Compound, Symmetry, Case, Method, Remark, Result
"melt-quenched amorphous SrO–SiO₂–La₂O₃ (46.3 mol% SrO, 40.7 mol% SiO₂, 13 mol% La₂O₃)", -, -, an ML model of a learned potential, -, density 4.3 g/cm³
UV3O10, P-1, -, ML-r²SCAN+U and HSE06, -, static dielectric constant 34
cubic MgAl₂O₄ (100)/monoclinic ZrS₃ (001) interface, -, -, ML-r²SCAN+rVV10 with HSE06 band edges, -, valence offset (film less substrate) -2.0 eV
CuGaSeS, "I2₁2₁2₁, orthorhombic", "substitutional promethium on the copper site (Pm_Cu), at the defect's most favorable μ limit", ML-r²SCAN with HSE06 band edges, further charges may be stable, formation energy with Fermi level in mid gap 2.9 eV
melt-quenched amorphous Ge₂₈Te₁₈Se₅₄ (at.%), -, -, ML-HSE06, a learned potential made the glass, predicted gap without tail states 2.0 eV
"melt-quenched amorphous GeO₂–Al₂O₃–HfO₂ (56.3 mol% GeO₂, 19.8 mol% Al₂O₃, 24 mol% HfO₂)", -, -, ML-r²SCAN+rVV10, a learned potential made the glass, formation energy -2.6 eV/atom
P₂O₂(AsO₄), "P2₁2₁2₁, orthorhombic", -, ML-r²SCAN+U, -, hole mass 5 m_e
TiTaB₄, "Immm, orthorhombic", -, ML-r²SCAN, -, formation energy -0.9 eV/atom
SrMg15O16, Cmmm, -, "ML-r²SCAN, quasi-harmonic to first order", -, mean linear thermal expansion at 300 K by r2SCAN 12 10⁻⁶/K
CaSbO2Br, P21/m, temperature: 300, ML-r²SCAN, -, mean lattice thermal conductivity with one isotope of each element at 300 K by the Boltzmann equation in r2SCAN 2.8 W/(m K)
Ag3VSe2S2, Cmm2, S vacancy, ML-HSE06, further charges may be stable, transition level above valence band (0/-1) 1.5 eV
Fm-3m Au(111) on I-42d CuNbSe2(110), -, -, ML-r²SCAN+rVV10 with HSE06 band edges, this method failed a lab check, electron barrier 0.6 eV